Estimates, from a fitted model

For each compound: ML-estimated fundamental gap [electron volts]; ML-estimated enthalpy of formation [eV/atom]; ML-estimated indentation hardness [HV]; ML-estimated volume per atom [Å³ per atom]; ML-estimated Debye temperature [K]
CuGd₂KO₄: 3.27 -2.8 535 15.61 330
Al0.9In0.1N: 4.96 -1.5 1604 10.90 820
Ag₀.₀₅Na₀.₉₅ErO₂: 5.17 -3.1 544 13.54 420
In2Se2.92Te0.08: 1.66 -0.61 191 28.5 180
Bi₃TbCa₃: 0.24 -1.0 199 31.5 190
Ba1.6758C0.0882H2.529I: 2.90 -1.1 186 24.6 190
GaY₄SbSe₉: 1.44 -1.6 334 24.6 240
Ca₁₇AsH₄P₉: 1.73 -1.2 401 22.2 390